crystalline Ti3HfC4 on top of a-Al2O3, interfacial oxygen 7 nm⁻² by ML-r2SCAN meta-GGA (remark: a learned potential made the glass; this method failed a lab check) => effective work function 4.21 eV
CaSr on top of a-Al2O3 by ML-r2SCAN meta-GGA (remark: a learned potential made the glass; this method failed a lab check) => effective work function 3.25 eV
largely disordered HfPt on top of a-Al2O3 by ML-r2SCAN meta-GGA (remark: a learned potential made the glass; this method failed a lab check) => effective work function 3.80 eV
crystalline Zr3Hf on top of a-ZrO2 by ML-r2SCAN meta-GGA (remark: a learned potential made the glass; this method failed a lab check) => effective work function 3.57 eV
BeNb on top of a-Al2O3, interfacial oxygen 7 nm⁻² by ML-r2SCAN meta-GGA (remark: a learned potential made the glass; this method failed a lab check) => effective work function 4.23 eV
crystalline Al3Tc on top of a-Al2O3 by ML-r2SCAN meta-GGA (remark: a learned potential made the glass; this method failed a lab check) => effective work function 3.78 eV
crystalline Y on top of a-Al2O3, interfacial oxygen 4.5 nm⁻² by ML-r2SCAN meta-GGA (remark: a learned potential made the glass; this method failed a lab check) => effective work function 3.21 eV
BaRe on top of a-HfO2 by ML-r2SCAN meta-GGA (remark: a learned potential made the glass; this method failed a lab check) => effective work function 3.27 eV
MoGa on top of a-HfO2 by ML-r2SCAN meta-GGA (remark: a learned potential made the glass; this method failed a lab check) => effective work function 3.98 eV
crystalline Hf3TiC4 on amorphous HfO2 by ML-r2SCAN meta-GGA (remark: a learned potential made the glass; this method failed a lab check) => effective work function 4.68 eV
Ni3Os on amorphous HfSiO4 by ML-r2SCAN meta-GGA (remark: a learned potential made the glass; this method failed a lab check) => effective work function 4.54 eV
Nb3Sb on amorphous HfO2 by ML-r2SCAN meta-GGA (remark: a learned potential made the glass; this method failed a lab check) => effective work function 3.93 eV